Estimated by a model fitted to DFT

Within ML-estimated r²SCAN+rVV10, tetragonal NbAs (103) deposited on cubic LaPd3 (100) is found to have a work of separation of 2.65 J/m².

Within ML-estimated r²SCAN+rVV10, cubic Cu (111) deposited on hexagonal GaN (10-10) (remark: this method failed a lab check: work of separation) is found to have a work of separation of 1.99 J/m².

cubic ScAl3 (110) deposited on cubic NaBr (110) was studied in ML-estimated r²SCAN+rVV10 (remark: this method failed a lab check: work of separation), where its work of separation equals 0.89 J/m².

Within ML-estimated r²SCAN+rVV10, cubic InP (100) deposited on hexagonal AgCoO2 (10-10) is found to have a work of separation of 1.43 J/m².